Estimates from a network trained on simulations for known or invented materials (not simulated directly)

Calculations on CsNaS (space group P63/mmc) with ML-r²SCAN+rVV10 yield a mean linear thermal expansion at 300 K of 27.3 ppm/K.
With ML-r²SCAN, we obtain for SrZn2O3 (space group P213, cubic) a mean linear thermal expansion at 300 K of 6.6 ppm/K.
Calculations on NaTaO2 (space group P63/mmc, hexagonal) with ML-r²SCAN+rVV10, quasi-harmonic to first order yield a mean linear thermal expansion at 300 K by r2SCAN of 8.5 10⁻⁶/K.
With ML-r²SCAN, quasi-harmonic to first order, we obtain for Sr6Al28ZnW (space group C2/m, monoclinic) a mean linear thermal expansion at 300 K by r2SCAN of 14.0 10⁻⁶/K.